Machine-learning estimates, not calculations

According to ML-estimated r2SCAN+rVV10, Ir3Ge7(100) (Im-3m) on ruthenium diphosphide (101) (Pnnm) (remark: this method failed a lab check: work of separation) has a work of interfacial separation of 2.45 J m⁻².